Predictions of a model fitted to DFT for real and hypothetical materials:

At the ML-r2SCAN with HSE06 band edges level, a Hf-on-Cu antisite defect (Hf_Cu) in Cu2 Hf1 O3 [C2/m] (in the growth that favours it most) (remark: further charges may be stable) shows a formation energy ΔE_f with the Fermi level at the center of the bandgap of 5.03 eV.
At the ML-r2SCAN+rVV10 with HSE06 band edges level, Y substituting for Be (Y_Be) in Be1 Cd1 Na4 Se4 [C2/c] (in the growth that favours it most) (remark: further charges may be stable) shows a formation energy ΔE_f with the Fermi level at the center of the bandgap of 1.08 eV.
According to an ML model of the study of a defect (r2SCAN+rVV10, against HSE06's band edges), a Br interstitial (Br_i) in Bi2 Ge1 S4 [R-3m] (remark: further charges may be stable) has a defect formation energy E_f (E_F at midgap, most favorable chemical potentials) of 1.66 eV.
According to ML-r2SCAN+rVV10 with HSE06 band edges, vanadium substituting for Mg in Mg4 S1 Te3 [Pmn21] (in the growth that favours it most) (remark: further charges may be stable) has a formation energy ΔE_f with the Fermi level at the center of the bandgap of 1.20 eV.
At the ML-r2SCAN with HSE06 band edges level, F on O's site in Ca2PtO4 [Pbam] (in the growth that favours it most) (remark: further charges may be stable) shows a formation energy ΔE_f with the Fermi level at the center of the bandgap of 1.55 eV.
At the ML-r2SCAN with HSE06 band edges level, Au substituting for Zr (Au_Zr) in Ba1 N2 Zr1 [P4/nmm] (in the growth that favours it most) (remark: further charges may be stable) shows a formation energy ΔE_f with the Fermi level at the center of the bandgap of 3.78 eV.
At the ML-r2SCAN with HSE06 band edges level, vanadium substituting for Zn in Be2 Se3 Zn1 [Cc] (in the growth that favours it most) (remark: further charges may be stable) shows a formation energy ΔE_f with the Fermi level at the center of the bandgap of 1.43 eV.
According to an ML model of the study of a defect (r2SCAN, against HSE06's band edges), La substituting for Zr (La_Zr) in α-ZrW2O8 (remark: further charges may be stable) has a defect formation energy E_f (E_F at midgap, most favorable chemical potentials) of 1.25 eV.
At the ML-r2SCAN+rVV10 with HSE06 band edges level, interstitial S (S_i) in Ca3 S1 Se2 [Cc] (in the growth that favours it most) (remark: further charges may be stable) shows a formation energy ΔE_f with the Fermi level at the center of the bandgap of 1.15 eV.
According to ML-r2SCAN with HSE06 band edges, a Si vacancy (V_Si) in Dy4 Nb1 O14 Sc1 Si2 [Pm] (in the growth that favours it most) (remark: further charges may be stable) has a formation energy ΔE_f with the Fermi level at the center of the bandgap of 4.11 eV.
At the ML-r2SCAN with HSE06 band edges level, a Ga-on-Zr antisite defect (Ga_Zr) in Ag1 Ga1 S4 Zr1 [Imma] (in the growth that favours it most) (remark: further charges may be stable) shows a formation energy ΔE_f with the Fermi level at the center of the bandgap of 1.01 eV.
At the ML-r2SCAN with HSE06 band edges level, Cl substituting for O (Cl_O) in wakefieldite (YVO4) (in the growth that favours it most) (remark: further charges may be stable) shows a formation energy ΔE_f with the Fermi level at the center of the bandgap of 1.10 eV.